Surrogate-model predictions

Calculations on the first-neighbour pair formed by C substituting for Al and an extra Cl atom between lattice sites in rhombohedral LaAlO3 with estimated HSE06 yield a defect-pair binding energy for C_Al(+2) + Cl_i(+1) → C_Al–Cl_i(+3) of 0.98 eV. Calculations on the first-neighbour pair formed by the N_O substitutional defect and an interstitial Mn atom in rutile SnO2 with surrogate HSE06 yield a pair binding energy for a Fermi level at the valence band's top of -2.64 eV. With ML-estimated HSE06, we obtain for the Sc_Hf-Si_O complex in polar orthorhombic HfO2 (remark: shallow levels aren't counted) a +5/+3 ionization level above the VBM of 2.54 eV. With estimated HSE06, we obtain for Zn on the Zr site beside La at a Hf site in HfZrO4 in Pc (an ordered alloy) an equilibrium binding energy at mid-gap of -0.02 eV. Calculations on a nearest-neighbor pair of substitutional Li on the In sublattice and Ga at an In site in zinc-blende InP with surrogate HSE06 yield a neutral binding energy of 0.1 eV. Calculations on the Mg_Ge substitutional defect with the Cr_i defect as its nearest neighbour in rutile GeO2 with ML-predicted HSE06 (remark: shallow levels aren't counted) yield a +2/+1 level, VBM-referenced of 0.39 eV. Calculations on a Hf_In substitution next to Mg replacing a Ga atom in crystalline InGaZnO4, with Ga and Zn ordered in rows with ML-HSE06 yield a binding energy when E_F lies at the valence band's top of 0.09 eV. With ML-HSE06, we obtain for a complex of substitutional C on the N sublattice and a Sn atom occupying a Si site in sinoite (Si2N2O) (remark: shallow levels aren't counted) a transition level above valence band (-1/-3) of 5.71 eV. With surrogate HSE06, we obtain for Lu on W's site next to Ta on W's site in bulk 2H-WSe2 a binding energy (positive if they attract) (Lu_W(0) + Ta_W(-1) → Lu_W–Ta_W(-1)) of 0.12 eV. Calculations on the C_O-Fe_Zn pair in wurtzite ZnO in P63mc with ML-HSE06 (remark: shallow levels aren't counted) yield a 0/-1 thermodynamic level below the CBM of 0.04 eV. With ML-estimated r2SCAN, we obtain for Cl_C–V_C pair in the +1 charge state in 3C-SiC an activation energy for migration of 4.37 eV. With ML-estimated r2SCAN, we obtain for bromine migration by the vacancy mechanism in Ta in Im-3m (bcc, on Ta's site, paired with a vacancy of Ta) a migration barrier of 1.25 eV.